Ba2Pt4AuGe3 (space group P-4m2); ML-DFT (r2SCAN); interband contribution to ε2 at 1.5 eV 17.2
AgGa4Al (space group R3); ML-DFT (r2SCAN); interband contribution to ε2 at 1.5 eV 51.8